PbTiO<sub>3</sub>/LaGaO<sub>3</sub>, coherently strained to (001)-oriented PrScO<sub>3</sub> / an ML model of a dielectric-dependent hybrid with spin–orbit coupling (remark: this method failed a lab check) / valence band offset of PbTiO<sub>3</sub> with respect to LaGaO<sub>3</sub>: 1.13 eV
KF(100) (Fm-3m)/KF(100) (Fm-3m) heterojunction, lattice match 2 / ML-r2SCAN+rVV10 with HSE06 band edges / valence band offset of the film with respect to the substrate: 0.02 eV
Ga<sub>2</sub>RaBr<sub>6</sub> (No. 146) / ML-r2SCAN+rVV10 / bulk modulus K: 12.1 GPa
Mg2Ni(SeO3)3 (P-1), (010) surface / ML-r2SCAN+U / E<sub>surf</sub>: 0.47 J/m²